Output of a DFT surrogate:

When Au(111) bonded to Nb2O5(111) is calculated with ML-r2SCAN+rVV10 with HSE06 band edges, the Schottky barrier height for electrons is 0.96 eV.
When Sb(0001) bonded to ScPO4(100) is calculated with ML-r2SCAN+rVV10 with HSE06 band edges, the Schottky barrier height for electrons is 2.07 eV.
We ran ML-r2SCAN+rVV10 with HSE06 band edges on Ir(001) bonded to diamond-structured C(110) and found that its Schottky barrier height for electrons is 4.05 eV.
We ran ML-r2SCAN+rVV10 with HSE06 band edges on CuZn(110) on LiF(110) (rock salt structure) and found that its Schottky barrier height for electrons is 5.93 eV.
When NiAl(110) on LaInO3(010) (orthorhombic perovskite structure) is calculated with ML-r2SCAN+rVV10 with HSE06 band edges, the Schottky barrier height for electrons is 1.55 eV.
We ran ML-r2SCAN+rVV10 with HSE06 band edges on RuAl(110) bonded to α-cristobalite-structured SiO2(001) and found that its Schottky barrier height for electrons is 3.33 eV.
When Fe(110) bonded to baddeleyite-structured ZrO2(001) is calculated with ML-r2SCAN+rVV10 with HSE06 band edges, the Schottky barrier height for electrons is 1.22 eV.
We ran ML-r2SCAN+rVV10 with HSE06 band edges on In(101) on KCl(001) (rock salt structure) and found that its Schottky barrier height for electrons is 2.68 eV.
When Pt3Sn(111) bonded to LaGaO3(010) is calculated with ML-r2SCAN+rVV10 with HSE06 band edges, the Schottky barrier height for electrons is 3.26 eV.
When RuAl(110) on LiF(110) (rock salt structure) is calculated with ML-r2SCAN+rVV10 with HSE06 band edges, the Schottky barrier height for electrons is 5.74 eV.
We ran ML-r2SCAN+rVV10 with HSE06 band edges on Re(0001) bonded to HfGeO4(001) and found that its Schottky barrier height for electrons is 2.11 eV.
We ran ML-r2SCAN+rVV10 with HSE06 band edges on Cu(111) bonded to La2SiO5(−101) and found that its Schottky barrier height for electrons is 2.84 eV.
We ran ML-r2SCAN+rVV10 with HSE06 band edges on CuAu(101) bonded to BaO(001) and found that its Schottky barrier height for electrons is 1.97 eV.
We ran ML-r2SCAN+rVV10 with HSE06 band edges on Ga(010) bonded to LaInO3(001) and found that its Schottky barrier height for electrons is 1.23 eV.
We ran ML-r2SCAN+rVV10 with HSE06 band edges on Pd(001) bonded to Sr-terminated SrHfO3(010) and found that its Schottky barrier height for electrons is 3.06 eV.
When Li(110) bonded to SrO-terminated SrTiO3(001) is calculated with ML-r2SCAN+rVV10 with HSE06 band edges, the Schottky barrier height for electrons is 0.14 eV.